formula	space group	method	average interband ε₂ between 800 and 2500 nm
Ca5Al3Ga2Si2Au2	No. 99	ML-r2SCAN meta-GGA	18
Ru3Ag3Zn9Mg5Y3	No. 139	ML-r2SCAN meta-GGA	45
Y4In2N	Fmmm	ML-r2SCAN meta-GGA	25
GaZn2La3	No. 164	ML-r2SCAN meta-GGA	34
Cu9Ge6Pt8Au4	I4mm	ML-r2SCAN meta-GGA	47
Zr4AlFeSe4	R-3m	ML-r2SCAN+rVV10	16
Pt4CeB	No. 191	ML-r2SCAN meta-GGA	43
Pt2Na4O	No. 139	ML-r2SCAN meta-GGA	12
Pb3Ir5Ni6Mg10	No. 123	ML-r2SCAN meta-GGA	45
Zn9Au2Y3	No. 71	ML-r2SCAN meta-GGA	49
La2RhCu	P21/m	ML-r2SCAN meta-GGA	29
BiK5	No. 65	ML-r2SCAN meta-GGA	9
Al2Sc	No. 227	ML-r2SCAN meta-GGA	30
AuTh6S4N2	No. 156	ML-r2SCAN meta-GGA	40
ZrAu	No. 221	ML-r2SCAN meta-GGA	28
Sc2YTe4	No. 12	ML-r2SCAN+rVV10	5
InSnSb12Te3Pd5	Im-3	ML-r2SCAN meta-GGA	39
In8AuLa2	No. 123	ML-r2SCAN meta-GGA	52
Zn3La	No. 63	ML-r2SCAN meta-GGA	39
Cr2C (dichromium carbide)	No. 162	ML-r2SCAN meta-GGA	39
VY2LaCa	No. 123	ML-r2SCAN meta-GGA	34
GaAu6In5	No. 71	ML-r2SCAN meta-GGA	46
MnHfGe	No. 62	ML-r2SCAN meta-GGA	34
Ag2LaPN	No. 63	ML-r2SCAN meta-GGA	13
SeRu5	No. 150	ML-r2SCAN meta-GGA	66
Ga11Ge5S22	P-6m2	ML-r2SCAN meta-GGA	2
HfSc2Zn	Fm-3m	ML-r2SCAN meta-GGA	35
Al2VZr2	No. 71	ML-r2SCAN meta-GGA	34
Zr2Ca2Te2P	No. 139	ML-r2SCAN+rVV10	11
AuEuSn	No. 63	ML-r2SCAN meta-GGA	28
ordered Y5Mg2.5Cd0.5Ga4Pb	No. 59	ML-r2SCAN meta-GGA	34
GaAu4Sb5	No. 71	ML-r2SCAN meta-GGA	55